Learned estimates of DFT results for possibly hypothetical materials.

With ML-r2SCAN, against HSE06's band edges, we obtain for a Cl(i) center in DyAlO3 (dysprosium aluminate) (space group I4/mcm, no. 140) (remark: 4f levels left out) an ionization energy of the deepest defect level, measured from the nearer band edge of 2.43 eV.
Calculations on a H(i) center in InGa3As3P (space group Pmn21, no. 31) with ML-r2SCAN+rVV10, against HSE06's band edges yield an ionization energy of the deepest defect level, measured from the nearer band edge of 0.436 eV.
With ML-r2SCAN+rVV10, against HSE06's band edges, we obtain for a Se(S) center in KScGeS4 (space group P21, no. 4) an ionization energy of the deepest defect level, measured from the nearer band edge of 0.67 eV.
Calculations on B on Ga's site in BGaO3 (space group R3c) with ML-r2SCAN, against HSE06's band edges yield an ionization energy of the deepest defect level, measured from the nearer band edge of 1.17 eV.
With ML-r2SCAN, against HSE06's band edges, we obtain for interstitial H in YGaO3 (space group Pnma) an ionization energy of the deepest defect level, measured from the nearer band edge of 0.85 eV.
Calculations on Ir on N's site in Mg8ZnN6 (space group P63/mcm) with ML-r2SCAN, against HSE06's band edges yield an ionization energy of the deepest defect level, measured from the nearer band edge of 0.83 eV.
Calculations on a Pd(Bi) center in Bi2Mo3O12 (dibismuth trimolybdenum dodecaoxide) (space group P21/c, no. 14) with ML-r2SCAN, against HSE06's band edges yield an ionization energy of the deepest defect level, measured from the nearer band edge of 1.50 eV.
With ML-r2SCAN, against HSE06's band edges, we obtain for a Sc(C) center in ZnH2C4S4 (space group C2/c, no. 15) an ionization energy of the deepest defect level, measured from the nearer band edge of 1.41 eV.
With ML-r2SCAN+rVV10, against HSE06's band edges, we obtain for an Ag(i) center in HgBe4Te5 (space group I-4, no. 82) an ionization energy of the deepest defect level, measured from the nearer band edge of 0.481 eV.
Calculations on a B(i) center in GaAl3O6 (space group R-3, no. 148) with ML-r2SCAN, against HSE06's band edges yield an ionization energy of the deepest defect level, measured from the nearer band edge of 2.49 eV.
Calculations on a Te(Ta) center in Zn4Ta2O9 (space group P-3c1, no. 165) with ML-r2SCAN, against HSE06's band edges yield an ionization energy of the deepest defect level, measured from the nearer band edge of 1.54 eV.
With ML-r2SCAN+rVV10, against HSE06's band edges, we obtain for an Y(Pt) center in PbPtBr6 (space group C2/c, no. 15) an ionization energy of the deepest defect level, measured from the nearer band edge of 0.78 eV.
Calculations on a Ge(P) center in ZnP2N4 (space group R-3, no. 148) with ML-r2SCAN+rVV10, against HSE06's band edges yield an ionization energy of the deepest defect level, measured from the nearer band edge of 0.94 eV.
With ML-r2SCAN, against HSE06's band edges, we obtain for an Y(Ti) center in Sr3Ti2O7 (space group I4/mmm, no. 139) an ionization energy of the deepest defect level, measured from the nearer band edge of 0.72 eV.
With ML-r2SCAN, against HSE06's band edges, we obtain for a Mn(In) center in InP (indium phosphide) (space group F-43m, no. 216) an ionization energy of the deepest defect level, measured from the nearer band edge of 0.384 eV.
Calculations on a H(i) center in AgPS (space group Pnma, no. 62) with ML-r2SCAN, against HSE06's band edges yield an ionization energy of the deepest defect level, measured from the nearer band edge of 0.274 eV.